Compound & Space group & Case & Theory & Remark & Result \\
\hline
TiNi3 on AlN(10-10) & - & - & ML-r²SCAN with HSE06 band edges & this method failed a lab check & electron injection barrier 2.86 eV \\
Ti2Pd on GaSb(001) & - & - & ML-r²SCAN with HSE06 band edges & this method failed a lab check & electron injection barrier 0.35 eV \\
MnSb$_2$S$_4$ & Pnma, orthorhombic & - & ML-r2SCAN & - & m$_h$* 1.92 m_0 \\
Sr(001) in contact with wolframite-structured ZnWO$_4$(010) & - & - & ML-r²SCAN+rVV10 with HSE06 band edges & - & electron injection barrier 0.28 eV \\
Sr3GdRhO6 & R-3c & - & ML-r²SCAN and HSE06 & - & ε(0) 13.7 \\
Co2GaGe & Fm-3m & - & ML-r2SCAN & - & predicted electronic band gap 0.00 eV \\
In$_3$Ir$_5$S$_{12}$ & C2/c, monoclinic & calculated at 300 K & ML-r²SCAN+rVV10 & - & lattice contribution to thermal conductivity in the isotopically pure limit 11.0 W/mK \\
ZnZrNb$_2$O$_8$ & P2, monoclinic & point defect Si$_\text{Zr}$ & ML-HSE06 & further charges may be stable & trap level E$_t$ − E$_v$ (0/-1) 4.32 eV \\